# Properties predicted by machine learning for materials that may not exist (not simulated directly)

monolayer HfS2 on Al(111); ML-r2SCAN+rVV10 with HSE06 band edges (remark: this method failed a lab check); Schottky barrier to the conduction band: 0.3 eV